AgCuCdGeTePo3 (P1, triclinic), neutral vacant Cu site, Cu-rich
functional: ML-r2SCAN+rVV10
E_form: 0.1 eV

ZrTe2 (Pa-3), neutral Te vacancy, Te-rich
functional: ML-r2SCAN+rVV10
E_form: 2.7 eV

CoHf2O5 (Cmcm, orthorhombic), neutral vacant O site, O-rich
functional: ML-r²SCAN
E_form: 6.1 eV

Cu2CdGeTeSe3 (Cm), neutral Cu vacancy, Cu-rich
functional: ML-r2SCAN+rVV10
E_form: 0.1 eV

Zr6Ir2N (P4_2/mnm, tetragonal), neutral vacant N site, N-rich
functional: ML-r²SCAN
E_form: 4.1 eV

SrTaO3 (Pnma, orthorhombic), neutral vacant O site, O-rich
functional: ML-r²SCAN
E_form: 6.3 eV

C2H6ClCuN7 (P2_1/c, monoclinic), neutral vacant C site, C-rich
functional: ML-r2SCAN+rVV10
E_form: 0.4 eV

CaSiF6 (P-31c), neutral Ca vacancy, Ca-rich
functional: ML-r²SCAN
E_form: 15.1 eV

Hf4TiVN6 (P1, triclinic), neutral vacant N site, N-rich
functional: ML-r²SCAN
E_form: 3.3 eV

Zr6CrN2 (P-62m, hexagonal), neutral vacant Cr site, Cr-rich
functional: ML-r²SCAN
E_form: 1.2 eV

Ba2SiH4 (P1), neutral Ba vacancy, Ba-rich
functional: ML-r2SCAN+rVV10
E_form: 2.9 eV

CaHf(PO4)2 (Pnma, orthorhombic), neutral vacant O site, O-rich
functional: ML-r²SCAN
E_form: 4.6 eV

Co5As2 (P-62m, hexagonal), neutral vacant Co site, Co-rich
functional: ML-r²SCAN
E_form: -0.2 eV

NH4Fe(SO4)2·2H2O (P1, triclinic), neutral vacant O site, O-rich
functional: ML-r2SCAN+U
E_form: 2.4 eV

MnCo2Rh8 (C2/m, monoclinic), neutral vacant Rh site, Rh-rich
functional: ML-r²SCAN
E_form: 1.6 eV

Lu2Ti6Mn3Ga6Fe9 (P6_3mc, hexagonal), neutral vacant Mn site, Mn-rich
functional: ML-r²SCAN
E_form: 1.2 eV

NbO(AsO4) (P2_12_12_1, orthorhombic), neutral vacant As site, As-rich
functional: ML-r²SCAN
E_form: 9.1 eV

TbAgP2 (Pnma, orthorhombic), neutral vacant Ag site, Ag-rich
functional: ML-r²SCAN
E_form: 0.6 eV

boron trioxide (P3_121, trigonal), neutral vacant B site, B-rich
functional: ML-r²SCAN
E_form: 10.1 eV

Ni2Bi3O8 (Imm2, orthorhombic), neutral vacant O site, O-rich
functional: ML-r²SCAN
E_form: 0.7 eV

YPdAuSn (F-43m, cubic), neutral vacant Au site, Au-rich
functional: ML-r²SCAN
E_form: 0.5 eV

PdCrO2 (R-3m, rhombohedral), neutral vacant O site, O-rich
functional: ML-r²SCAN
E_form: 4.6 eV

TcNi3 (Pm-3m, cubic), neutral vacant Tc site, Tc-rich
functional: ML-r²SCAN
E_form: 0.6 eV

Sb2Sn2Se5 (P-3m1, trigonal), neutral vacant Se site, Se-rich
functional: ML-r2SCAN+rVV10
E_form: 1.5 eV

C14 CaMg2, neutral vacant Ca site, Ca-rich
functional: ML-r²SCAN
E_form: 1.7 eV

Sr4Cu2Sb2S3 (P-3m1), neutral S vacancy, S-rich
functional: ML-r2SCAN+rVV10
E_form: 5.2 eV

HfTaC2 (I2_13, cubic), neutral vacant C site, C-rich
functional: ML-r²SCAN
E_form: 1.0 eV

cadmium telluride (F-43m, cubic), neutral vacant Cd site, Cd-rich
functional: ML-r2SCAN+rVV10
E_form: 2.8 eV

Sr3LaSc2Cu3S9 (Immm, orthorhombic), neutral vacant Sr site, Sr-rich
functional: ML-r2SCAN+rVV10
E_form: 5.5 eV

K2HgSnSe4 (I-42m, tetragonal), neutral vacant Sn site, Sn-rich
functional: ML-r²SCAN
E_form: 3.3 eV

LiTi3H4 (Cmmm), neutral H vacancy, H-rich
functional: ML-r²SCAN
E_form: 1.5 eV

Rb4Cu2BiP (Amm2), neutral Bi vacancy, Bi-rich
functional: ML-r²SCAN
E_form: 2.9 eV